Read every value below as a machine-learned estimate of what the stated method would give, not as a calculation or measurement. Some random noise has been added.

We report the ML-predicted r2SCAN interface segregation energy (lowest-energy interface site minus semiconductor bulk site) for vanadium at an interstitial site at the buried interface of amorphous Sc0.8Y0.2O1.5-covered Si (100) (remark: an idealized interface; a learned potential made the glass) as about 0.3 eV.
What does ML-predicted HSE06 give for the association energy for neutral defects (isolated defects minus complex) of a pair made of an interstitial vanadium atom and substitutional nickel in diamond cubic Si? 2.1 eV.
The ML-predicted r2SCAN number for the work of adhesion (energy per area to part the interface into relaxed surfaces, leaving the impurity where the energy is lower) of Co (0001) in contact with Al-terminated V2AlC (0001) (211 MAX structure) across an interface containing N at a dose of 4.0e14 cm^-2 (remark: not checked against measurements) is about 4.1 J m-2.
In this work, the binding energy (positive if they attract) (between neutral defects) for Mo(Si)-Ni(i) in Si at the ML-predicted HSE06 level is 1.04 eV.
Going by ML-predicted r2SCAN, the segregation energy per dopant atom for vanadium at an interstitial site sitting between the Yb film and the Ge (110) surface (remark: an idealized interface) should be -2.4 eV.
The ML-predicted r2SCAN interface segregation energy (referenced to the dopant inside the semiconductor, negative if the best interface site attracts it) for an interstitial N atom at the Si (100) face beneath a layer of amorphous Ta0.7Ga0.3O2.2 (remark: an idealized interface; a learned potential made the glass) is -1.2 eV.
Property: energy of segregation (dopant at the optimal interface site minus dopant in the semiconductor); system: the Ni_i defect at an interface site in the Ti/SiGe (100) stack (remark: an idealized interface); ML-predicted r2SCAN value: -1.66 eV.
Note that the ML-predicted HSE06 interstitial trapping energy for the H_i defect added to a vacancy decorated with four In on adjacent substitutional sites in elemental silicon-I (remark: all defects neutral) is 1.79 eV.
The binding energy (positive if they attract) (between neutral defects) that ML-predicted HSE06 assigns to a Mn-for-Si substitution next to a Sc-for-Ge substitution in zinc-blende SiGe (atomically ordered alloy) is 2.0 eV.
For the Pt (111)/HfO2 (101) (tetragonal zirconia structure) boundary decorated with 4.5e14 atoms/cm² of F (remark: not checked against measurements), the film-substrate work of separation (including relaxation, with the impurity remaining on the surface where it is more stable) expected from ML-predicted r2SCAN is 1.1 J m-2.
Our ML-predicted HSE06 estimate of the pairing energy (neutral defects, > 0 is attractive) for the Mo_{i}–C_{S} complex in 2H-WS2 is 3.2 eV.
Based on ML-predicted r2SCAN+rVV10, the interfacial work of separation for an interface holding Ti at an areal density of 11.5 nm^-2 between Sb (0001) and B-terminated ZrB2 (0001) (aluminium diboride structure) (remark: this method has passed no lab check, and failed one on pairs that react) is estimated at 3.92 J m-2.
[ML-predicted r2SCAN] The separation energy per unit area (after relaxation, impurity kept on the side that minimizes the energy) for the Ru (0001)/MgO (110) (rock salt structure) junction incorporating 7.2e14 atoms/cm² of Zr (remark: not checked against measurements) is about 2.7 J m-2.
ML-predicted r2SCAN+rVV10 | Au (001) deposited over 2.6 O atoms per square nanometre on NaCl (001) (rock salt structure) (remark: this method failed a lab check: a work of adhesion's change between two substrates) | work of separation after relaxation | about 0.39 J m-2
As for the Ta (110)/HfO2 (-111) (baddeleyite structure) interface with 0.45 ML of O (remark: not checked against measurements), the impurity-modified work of separation with ML-predicted r2SCAN comes out at 1.31 J m-2.
The entry for a complex of one vacancy and three Al on adjoining lattice sites in diamond-cubic Ge (Fd-3m) after capturing the S_i defect records the ML-predicted HSE06 capture energy (drop in energy on adding one neutral interstitial to the neutral cluster) as 5.4 eV.
Going by ML-predicted r2SCAN, the bulk-to-interface transfer energy (dopant energy at the best interface site minus that in the semiconductor) for a substitutional Mg atom at the interface that Si (100) forms with amorphous Sc0.9Al0.1O1.5 (remark: an idealized interface; a learned potential made the glass) should be -1.4 eV.
We report the ML-predicted HSE06 pair binding energy (neutral charge states, negative if unbound) for the nearest-neighbour pair of N substituting for S and one H atom in place of a host S atom in monolayer MoS2 as 1.0 eV.
